Machine-learning estimates, not calculations

According to ML-predicted HSE06, the Na–Si complex (Na_Ca–Si_Ca) in CaF₂ (Fm-3m) has a binding energy Eb for Na_Ca⁻¹ + Si_Ca⁻¹ → (Na_Ca–Si_Ca)⁻² (positive = bound) of -0.15 eV.